| Formula | Space group | Functional | Remark | Result |
|---|---|---|---|---|
| trigonal indium fluoride In3F8 | P-3m1, #164 | ML-r2SCAN+rVV10 | without LO-TO splitting | highest phonon wavenumber at q = 0 (without LO–TO splitting) 543 1/cm |
| tetragonal yttrium manganese aluminum carbide Y2MnAlC | P4/mmm, #123 | ML-r²SCAN | - | electron-phonon resistivity at 300 K 43.0 micro-ohm cm |